Estimates for ideal, clean interfaces

LiGa(111) grown on HoTl(110)
functional: estimated r2SCAN+rVV10
interfacial work of separation: 1.37 J/m2

Hf(101̄1) grown on CoGa₃(100)
functional: estimated r2SCAN+rVV10
interfacial work of separation: 3.53 J/m2

TiIr₃(111) grown on Ni₃S₂(101̄1)
functional: estimated r2SCAN+rVV10
interfacial work of separation: 2.85 J/m2

Pt₂Ge₃(001) grown on Ru(0001)
functional: estimated r2SCAN+rVV10
interfacial work of separation: 3.3 J/m2

Ac(110) grown on BaHCl(001)
functional: estimated r2SCAN+rVV10
remark: this method failed a lab check: work of separation
interfacial work of separation: 0.33 J/m2

K₂PtCl₆(100) grown on Ba₂ZrS₄(001)
functional: estimated r2SCAN+rVV10
interfacial work of separation: 0.31 J/m2

Pm-3m HoMg(100) on P4/nmm WO3(001)
functional: estimated r2SCAN+rVV10
remark: this method failed a lab check: work of separation
interfacial work of separation: 4.47 J/m2

YPt₂(111) grown on Pt(100)
functional: estimated r2SCAN+rVV10
interfacial work of separation: 4.93 J/m2